# Output of a DFT surrogate for real and hypothetical materials (not first-principles results)

ML-r2SCAN with HSE06's shift predicts that amorphous Bi69Co31 oxide (remark: a learned potential made the glass; this method failed a lab check) has a refractive index at 633 nm of 2.319.
ML-r²SCAN predicts that Os3IrGe6 in R-3m has a permittivity at 633 nm (ε2) of 13.4.